Properties predicted by machine learning for real and hypothetical materials (not first-principles results):

crystal	space group	system	method	remark	result
amorphous Ni69Al18Ta7Co6 (at.%)	-	-	ML-DFT (r2SCAN)	a learned potential made the glass	formation energy per atom -0.20 eV atom⁻¹
triclinic Ba4Ge2Te5Se3	P1	-	ML-r2SCAN and r2SCAN+rVV10	-	total (electronic + ionic) dielectric constant 13.4
tetragonal Y5AuGa2	I4/mcm	-	ML-DFT (r2SCAN)	-	plasma frequency 1.85 eV
orthorhombic HfFe5B2	Immm	(123) slab	an ML model of the study of adsorption in HSE06+D4 (starting from r2SCAN's structures)	-	H adsorption energy (HSE06+D4) -1.04 eV
In0.9375Ga0.0625As0.9375Sb0.0625/AlAs1−xSbx (x = 0.875) heterostructure on a (001) GaSb substrate	-	-	ML-HSE06 + spin-orbit coupling	this method failed a lab check	valence-band edge of In0.9375Ga0.0625As0.9375Sb0.0625 above that of AlAs0.125Sb0.875 -0.05 eV
rhombohedral Y2ScZrO5N	R3m	-	ML-hybrid DFT (HSE06)	-	estimated VBM–CBM gap 3.91 eV
orthorhombic La8Ga14As2C9	Cmmm	(110) slab	ML-DFT (r2SCAN)	-	vacuum work function 3.25 eV
orthorhombic YTa9CoSi2B13	Fmm2	-	ML-DFT (r2SCAN)	-	bulk modulus B 265 GPa
GaSb(110) with a Pd2As overlayer	-	-	ML-DFT (r2SCAN)	-	interfacial energy σ 0.16 J/m2
tetragonal Ga2GeSe	I-42d	Si_{Ga}	ML-hybrid DFT (HSE06)	further charges may be stable	E(+1/0) - E_VBM 1.20 eV
Si(110) with an ErAs overlayer, with interfacial Ti	-	-	ML-r2SCAN with HSE06 band edges	this method failed a lab check; 4f levels left out	n-type Schottky barrier 0.50 eV
Ta2Nb2Mo7Ge	P-3m1	-	ML-DFT (r2SCAN)	-	bulk modulus B 236 GPa
tetragonal Rb5SrCuAs6	P-42m	-	ML-hybrid DFT (HSE06)	-	optical permittivity ε_opt 5.64
tetragonal AlNbO4 (aluminum orthoniobate)	I4_1md	Nb_{Al}	ML-DD-RSH-CAM	further charges may be stable	E(+1/0) - E_VBM 3.88 eV
YAgSnS3	Pnma	(101) surface	ML-r2SCAN+rVV10	-	ionization potential 5.03 eV
Ca2SnS4	Cmcm	(010) surface	ML-r2SCAN+rVV10	-	surface energy per unit area 0.57 J/m2
Ti3Tl/Al2O3	-	-	ML-DFT (r2SCAN)	a learned potential made the glass	unrelaxed interfacial separation energy per unit area 1.63 J/m2
amorphous Nb2O5–SiO2–GeO2 (43.9 mol% Nb2O5, 30.2 mol% SiO2, 25.9 mol% GeO2)	-	-	ML-r2SCAN+rVV10	a learned potential made the glass	mass density 3.67 g cm⁻³
S	Fm-3m	interstitial Cu	ML-r2SCAN+rVV10 with HSE06 band edges	further charges may be stable	E(+1/0) - E_VBM 1.69 eV
tetragonal Mn2Ga3	P4/m	(121) slab	ML-DFT (r2SCAN)	-	CH3 adsorption energy (r2SCAN) 0.71 eV
trigonal BaY2ZrTe6	P-31m	(2-1-12) slab	ML-RPBE	-	ΔE_N (RPBE) 1.02 eV
ML BiOCl/RuAl(110)	-	-	ML-r2SCAN+rVV10 with HSE06 band edges	this method failed a lab check	n-type Schottky barrier -0.26 eV
amorphous As25Sb12S63 (at.%)	-	-	ML-r2SCAN+D3	a learned potential made the glass	estimated energy gap excluding band tails 1.94 eV
orthorhombic Mg4Al2Si2O11	Cmc2_1	neutral V_{Si}, Si-rich limit	ML-DFT (r2SCAN)	-	E_f 13.22 eV